Surrogate-model predictions

Cu(110) covered by Ti₂O(10-10) was studied in surrogate r²SCAN+rVV10, where its work of separation equals 4 J/m².
Within surrogate r²SCAN+rVV10, NiS(11-20) covered by Pm(0001) is found to have a work of separation of 3.5 J/m².
Pt₂Ge₃(100) covered by Cu₃Al(021) was studied in surrogate r²SCAN+rVV10, where its work of separation equals 2.7 J/m².
P63/mmc Mo2GaC(0001) on Fd-3m YIr2(100) was studied in surrogate r²SCAN+rVV10, where its work of separation equals 4.8 J/m².
Within surrogate r²SCAN+rVV10, HfC(100) covered by TiSi(110) is found to have a work of separation of 2.2 J/m².
Im-3m Ta(111) on Fm-3m Ir2P(110) was studied in surrogate r²SCAN+rVV10, where its work of separation equals 5.3 J/m².
Within surrogate r²SCAN+rVV10, I41md TaP(001) on I4/mmm ZrH2(112) is found to have a work of separation of 4.1 J/m².
Within surrogate r²SCAN+rVV10, Ima2 Ba2In2O5(100) on Pnma YCuS2(100) is found to have a work of separation of 2 J/m².